Surrogate-model predictions

surrogate HSE06 predicts that cadmium on the aluminum site neighboring scandium on the aluminum site in theta-aluminum(III) oxide (C2/m, No. 12) (remark: shallow levels aren't counted) has an acceptor ionization energy (0/-) of 1.03 eV.
estimated r2SCAN predicts that palladium diffusing interstitially in β-trisilicon tetranitride (charge state +2) has a migration barrier of 0.32 eV.
ML-HSE06 predicts that Mg on Hf's site next to Te on O's site in HfO2 (Pca21) has a binding energy Eb (positive if bound) for neutral pair from neutral constituents of 3.68 eV.
ML-estimated HSE06 gives indium diffusing interstitially in zircon-type ZrSiO4 (charge state +3) a migration barrier of 0.4 eV.
estimated r2SCAN gives scandium diffusing interstitially in GaSb (gallium(III) antimonide) (charge state +3) a migration barrier of 1.21 eV.
surrogate HSE06 gives magnesium on the zinc site neighboring a vacancy on the sulfur sublattice in cubic zinc monosulfide a binding energy Eb (positive if bound) for (Mg_{Zn}-V_{S})′′ from Mg_{Zn}^× + V_{S}′′ of 0.28 eV.
ML-HSE06 gives arsenic on the aluminum site neighboring hafnium on the aluminum site in AlN (aluminium nitride) a binding energy Eb (positive if bound) for neutral pair from neutral constituents of 1.14 eV.
ML-HSE06 predicts that aluminum on the tin site neighboring magnesium on the tin site in rutile tin(IV) oxide (remark: shallow levels aren't counted) has an acceptor ionization energy (0/-) of 1.04 eV.
estimated r2SCAN gives diffusion of boron-site tantalum via boron vacancies in zinc blende boron monoarsenide (charge state 0) a migration barrier of 3.87 eV.
ML-HSE06 gives B migration by the interstitial mechanism in Cu2O (Pn-3m) (cuprite, charge +1) a migration barrier of 0.99 eV.
estimated HSE06 gives Be on Si's site next to interstitial Cl in 4H-SiC (P63mc) a binding energy Eb (positive if bound) for (Be_{Si}-Cl_{i})^× from Be_{Si}′ + Cl_{i}^• of 2.26 eV.
surrogate HSE06 predicts that bromine on the nitrogen site neighboring an interstitial fluorine atom in GaN (gallium mononitride) has a binding energy Eb (positive if bound) for neutral pair from neutral constituents of 3.32 eV.
ML-predicted r2SCAN predicts that antimony diffusing interstitially in GaP (gallium monophosphide) (charge state +2) has a migration barrier of 1.2 eV.
ML-predicted r2SCAN predicts that W migration by the vacancy mechanism in TiSi2 (Fddd) (C54, on Si's site, paired with a vacancy of Si) has a migration barrier of 1.71 eV.
ML-HSE06 predicts that hydrogen diffusing interstitially in α-quartz silicon(IV) oxide (charge state +1) has a migration barrier of 0.48 eV.
surrogate HSE06 predicts that molybdenum on the germanium site neighboring an oxygen self-interstitial in alpha-quartz germanium(IV) oxide has a binding energy Eb (positive if bound) for (Mo_{Ge}-O_{i})′′ from Mo_{Ge}^× + O_{i}′′ of 0.98 eV.
ML-estimated HSE06 predicts that tantalum on the indium site neighboring an interstitial hydrogen atom in InP (indium monophosphide) has a binding energy Eb (positive if bound) for EF at the CBM of 0.8 eV.
estimated HSE06 predicts that arsenic on the tungsten site neighboring an interstitial hydrogen atom in 2H-tungsten(IV) selenide has a binding energy Eb (positive if bound) for (As_{W}-H_{i})^× from As_{W}′ + H_{i}^• of 0.88 eV.
estimated HSE06 predicts that titanium on the gallium site neighboring an interstitial sodium atom in beta-gallium sesquioxide (C2/m, No. 12) (remark: shallow levels aren't counted) has a (2+/+) thermodynamic transition level above the valence band edge of 3.13 eV.
ML-HSE06 predicts that arsenic on the silicon site neighboring an interstitial nitrogen atom in zinc blende Si0.5Ge0.5 (F-43m, No. 216) (chemically ordered alloy) has a binding energy Eb (positive if bound) for EF at the CBM of 0.54 eV.
estimated r2SCAN predicts that niobium diffusing interstitially in AlAs (aluminium arsenide) (charge state +1) has a migration barrier of 1.69 eV.
surrogate r2SCAN gives hydrogen diffusing interstitially in rhombohedral lithium metatantalate (charge state -1) a migration barrier of 0.92 eV.
estimated HSE06 gives sodium on the molybdenum site neighboring niobium on the molybdenum site in molybdenite (moly disulfide) (P6_3/mmc, No. 194) (remark: shallow levels aren't counted) a (0/-) thermodynamic transition level below the conduction band edge of 1.4 eV.
estimated HSE06 gives oxygen on a lattice site neighboring zinc on a lattice site in Ge (germanium) a binding energy Eb (positive if bound) for (O_{Ge}-Zn_{Ge})′ from O_{Ge}^• + Zn_{Ge}′′ of 1.46 eV.
estimated HSE06 predicts that Ba on La's site next to Na on La's site in hexagonal La2O3 (P-3m1) has a binding energy Eb (positive if bound) for EF at midgap of -0.09 eV.
ML-HSE06 gives arsenic on the oxygen site neighboring hafnium on the yttrium site in C-type yttrium sesquioxide a binding energy Eb (positive if bound) for EF at the CBM of 0.61 eV.
ML-estimated HSE06 gives manganese on the hafnium site neighboring an interstitial beryllium atom in ordered Hf0.5Zr0.5O2 (Pc, No. 7) (chemically ordered alloy) a binding energy Eb (positive if bound) for (Mn_{Hf}-Be_{i})^••• from Mn_{Hf}^• + Be_{i}^•• of 0.13 eV.
estimated HSE06 gives zirconium on the silicon site neighboring a vacancy on the oxygen sublattice in zircon-type hafnium(IV) silicate (remark: shallow levels aren't counted) an acceptor ionization energy (0/-) of 5.59 eV.
surrogate r2SCAN gives antimony diffusing interstitially in diamond-cubic carbon (charge state +1) a migration barrier of 5.34 eV.
ML-predicted HSE06 predicts that strontium on the boron site neighboring strontium on the boron site in BN (boron nitride) (F-43m, No. 216) has a binding energy Eb (positive if bound) for (Sr_{B}-Sr_{B})′′ from Sr_{B}′ + Sr_{B}′ of -0.2 eV.
surrogate HSE06 predicts that Be on Zn's site next to Cu on Zn's site in zinc-blende ZnSe (F-43m) (remark: shallow levels aren't counted) has a (0/-) thermodynamic transition level below the conduction band edge of 1.82 eV.
ML-HSE06 gives interstitial Cr next to interstitial N in zinc-blende GaAs (F-43m) (remark: shallow levels aren't counted) a donor ionization energy (+/0) of 0.63 eV.